# ML estimates for real and hypothetical materials (not simulated directly)

formula, symmetry, functional, remark, highest-frequency Γ mode without LO–TO splitting [cm⁻¹]
cubic Na2AgSb, F-43m, ML-r²SCAN, without LO-TO splitting, 170
tetragonal BiTiAsO6, P4_2nm, ML-r2SCAN+U, without LO-TO splitting, 775
monoclinic ZnNiF5, C2/c, ML-r2SCAN+U, without LO-TO splitting, 643
SiCu7O12, Im-3, ML-r²SCAN, without LO-TO splitting, 684
AgScF6, P21/c, ML-r2SCAN+U, without LO-TO splitting, 612
triclinic Ti5Ni3TeP4O26, P-1, ML-r2SCAN+U, without LO-TO splitting, 1136
orthorhombic Cr7As3P15, Pnnm, ML-r²SCAN, without LO-TO splitting, 470
rhombohedral aluminum monoxycarbide, R-3m, ML-r²SCAN, without LO-TO splitting, 814
monoclinic Hf3Se2S4, C2/m, ML-r2SCAN+rVV10, without LO-TO splitting, 327
Na3VO5(OH)3, P21/m, ML-r2SCAN+U, without LO-TO splitting, 3775
rhombohedral PbHfTiSnO6, R3m, ML-HSEsol, without LO-TO splitting, 814
TaO(PO4), P4/n, ML-r2SCANh, without LO-TO splitting, 1167
ZnIrPSe6, P-31c, ML-r²SCAN, without LO-TO splitting, 371
SiPSe, P21/c, ML-r2SCAN+rVV10, without LO-TO splitting, 544
monoclinic KF3, Cm, ML-r²SCAN, without LO-TO splitting, 602
monoclinic CsAuTiSe3, C2/m, ML-r2SCAN+rVV10, without LO-TO splitting, 338
monoclinic MgV4Ge12Se35, P2_1, ML-r2SCAN+rVV10, without LO-TO splitting, 362
tetragonal CaMg3Ge4As8, I-42d, ML-HSE, without LO-TO splitting, 315
Cs8AuTl6In5, P-4n2, ML-r2SCAN+rVV10, without LO-TO splitting, 169
orthorhombic Mg10Mn3O16, Pmmm, ML-r2SCAN+U, without LO-TO splitting, 693
triclinic LiMgAlP2, P1, ML-r²SCAN, without LO-TO splitting, 453
monoclinic ScCoAl12, P2_1, ML-r²SCAN, without LO-TO splitting, 410
rhombohedral AcNd2ScSe6, R3, ML-r2SCAN+rVV10, without LO-TO splitting, 228
tetragonal Al2RhO5, P4/mmm, ML-r²SCAN, without LO-TO splitting, 822
tetragonal Rb2KNiF6, I4/mmm, ML-r2SCAN+U, without LO-TO splitting, 611
tetragonal CoO(PO4), P4/n, ML-r2SCAN+U+rVV10, without LO-TO splitting, 1239
NaMgSi6SbS18, P-1, ML-HSEsol, without LO-TO splitting, 640
triclinic PbPr6O4(AsO4)4, P-1, ML-HSE, without LO-TO splitting, 881
tetragonal scandium arsenate, I4_1/amd, ML-r²SCAN, without LO-TO splitting, 914
Ca4Sb6O19, I23, ML-r²SCAN, without LO-TO splitting, 781
Ra3Se2S, P4/n, ML-r2SCAN+rVV10, without LO-TO splitting, 176
tetragonal HoCo3Ir6Ru, I4mm, ML-r²SCAN, without LO-TO splitting, 282